Learned estimates of DFT results for real and hypothetical materials (not first-principles results):

When amorphous Ta14Hf12.4Si4.7O69 is calculated with ML-r2SCAN+rVV10 (remark: a learned potential made the glass), the tensile modulus is 101 GPa.

When amorphous Al0.36Sn0.33In0.31O1.665 is calculated with ML-r2SCAN+rVV10 (remark: a learned potential made the glass), the tensile modulus is 129 GPa.

When amorphous Al68Hf12Ni13Ta7 is calculated with ML-DFT-r2SCAN (remark: a learned potential made the glass; the modulus is about 15% above a fully relaxed glass's), the tensile modulus is 128 GPa.

We ran ML-r2SCAN+rVV10 on amorphous Ge36S12Te52 (remark: a learned potential made the glass) and found that its tensile modulus is 23 GPa.

When amorphous B9Ni63Si12Ta16 is calculated with ML-DFT-r2SCAN (remark: a learned potential made the glass; the modulus is about 15% above a fully relaxed glass's), the tensile modulus is 152 GPa.

We ran ML-r2SCAN+rVV10 on amorphous La56H21C12N11 at 2.484 g/cm³ (remark: a learned potential made the glass) and found that its tensile modulus is 62 GPa.

When amorphous Fe51B29Co20 is calculated with ML-DFT-r2SCAN (remark: a learned potential made the glass; the modulus is about 15% above a fully relaxed glass's), the tensile modulus is 199 GPa.

We ran ML-r2SCAN+rVV10 on amorphous O14Si86 (2.453 g/cm3) (remark: a learned potential made the glass) and found that its tensile modulus is 119 GPa.